Estimated by a model fitted to DFT

{"formula": "monoclinic ZrO2", "sg": "P21/c", "case": "B on Zr's site next to interstitial Li", "xc": "ML-predicted HSE", "remark": "shallow levels aren't counted", "transition level below conduction band (0/-1) [eV]": 0.41}
{"formula": "Ga2O3", "sg": "C2/m", "case": "Fe migration by the interstitial mechanism, β-phase, charge +4", "xc": "ML-r²SCAN", "migration barrier [eV]": 1.22}
{"formula": "ordered Hf0.5Zr0.5O2", "sg": "Pc, monoclinic", "case": "(Ti_Hf + Zn_Hf) complex, alloy with ordered site occupancy", "xc": "ML-HSE", "binding energy (positive if they attract) (Fermi level at the host's own trapped hole's level) [eV]": 0.21}
{"formula": "α-GaN", "case": "(P_Ga + Y_Ga) complex", "xc": "ML-HSE", "binding energy (positive if they attract) (P_Ga(0) + Y_Ga(0) → P_Ga–Y_Ga(0)) [eV]": 0.54}
{"formula": "C-type Y2O3", "case": "(B_Y + B_Y) complex", "xc": "estimated HSE", "remark": "shallow levels aren't counted", "transition level above valence band (+2/+1) [eV]": 1.18}
{"formula": "sinoite (Si2N2O)", "case": "(F_i + Li_i) complex", "xc": "estimated HSE", "binding energy (positive if they attract) (F_i(-1) + Li_i(+1) → F_i–Li_i(0)) [eV]": 1.48}
{"formula": "InGaZnO4", "sg": "P2/m, monoclinic", "case": "(O_In + Si_In) complex, alloy with ordered site occupancy", "xc": "estimated HSE", "binding energy (positive if they attract) (O_In(0) + Si_In(+1) → O_In–Si_In(+1)) [eV]": 0.72}
{"formula": "MgO", "sg": "Fm-3m", "case": "Li on Mg's site next to Nb on Mg's site", "xc": "ML-HSE", "remark": "shallow levels aren't counted", "transition level below conduction band (0/-1) [eV]": 0.73}
{"formula": "2H-WSe2", "case": "(Cl_Se + Mg_W) complex", "xc": "surrogate HSE", "binding energy (positive if they attract) (Cl_Se(+1) + Mg_W(-3) → Cl_Se–Mg_W(-2)) [eV]": 2.03}
{"formula": "bixbyite In2O3", "sg": "Ia-3, cubic", "case": "(Be_In + Zn_In) complex", "xc": "ML-HSE", "binding energy (positive if they attract) (between neutral defects) [eV]": 1.09}
{"formula": "alpha-Al2O3", "case": "(Mn_Al + Cl_i) complex", "xc": "estimated HSE", "remark": "shallow levels aren't counted", "transition level below conduction band (-2/-3) [eV]": 0.31}
{"formula": "cubic InP", "sg": "F-43m, cubic", "case": "(Ga_P + La_In) complex", "xc": "ML-estimated HSE", "remark": "shallow levels aren't counted", "transition level above valence band (+4/+2) [eV]": 0.06}
{"formula": "hafnon (HfSiO4)", "case": "(Ga_Si + Mg_Si) complex", "xc": "ML-HSE", "binding energy (positive if they attract) (Ga_Si(0) + Mg_Si(+1) → Ga_Si–Mg_Si(+1)) [eV]": 0.68}
{"formula": "4H-SiC", "case": "(Al_C + N_C) complex", "xc": "surrogate HSE", "remark": "shallow levels aren't counted", "transition level below conduction band (+1/0) [eV]": 2.19}
{"formula": "monoclinic HfO2", "case": "(Mo_Hf + Sc_Hf) complex", "xc": "ML-estimated HSE", "binding energy (positive if they attract) (Mo_Hf(+2) + Sc_Hf(0) → Mo_Hf–Sc_Hf(+2)) [eV]": 0.13}
{"formula": "CuAu-I ordered In0.5Ga0.5As", "case": "(Si_In + Ni_i) complex, alloy with ordered site occupancy", "xc": "ML-predicted HSE", "binding energy (positive if they attract) (Si_In(+1) + Ni_i(0) → Si_In–Ni_i(+1)) [eV]": 0.14}
{"formula": "zinc-blende GaP", "case": "(Mo_Ga + F_i) complex", "xc": "estimated HSE", "remark": "shallow levels aren't counted", "transition level above valence band (0/-1) [eV]": 1.54}
{"formula": "anatase TiO2", "sg": "I41/amd, tetragonal", "case": "V_Ti-mediated Mo_Ti diffusion, q=-2", "xc": "surrogate r²SCAN", "migration barrier [eV]": 2.65}
{"formula": "wurtzite ZnO", "case": "(Si_Zn + Cl_i) complex", "xc": "ML-HSE", "binding energy (positive if they attract) (Si_Zn(+2) + Cl_i(+1) → Si_Zn–Cl_i(+3)) [eV]": -1.17}
{"formula": "alpha-quartz SiO2", "sg": "P3221", "case": "vacancy of O next to interstitial N", "xc": "surrogate HSE", "remark": "shallow levels aren't counted", "transition level above valence band (+1/0) [eV]": 4.25}
{"formula": "fluorite-type CaF2", "sg": "Fm-3m, cubic", "case": "Hf_i migration, q=+2", "xc": "ML-estimated r²SCAN", "migration barrier [eV]": 2.13}
{"formula": "tetragonal SrTiO3", "sg": "I4/mcm, tetragonal", "case": "(Ba_Ti + S_O) complex", "xc": "estimated HSE", "remark": "shallow levels aren't counted", "transition level above valence band (+4/+2) [eV]": 1.36}
{"formula": "romarchite (SnO)", "case": "(B_Sn + V_Sn) complex", "xc": "estimated HSE", "binding energy (positive if they attract) (between neutral defects) [eV]": 1.38}
{"formula": "bulk 2H-MoS2", "sg": "P63/mmc, hexagonal", "case": "Nb_i migration, q=+2", "xc": "surrogate r²SCAN", "migration barrier [eV]": 1.54}